MgCuNaO₆ (P312)
functional: ML-DFT (r2SCAN)
E(next same-spin CB) − E(lowest CB): 0.08 eV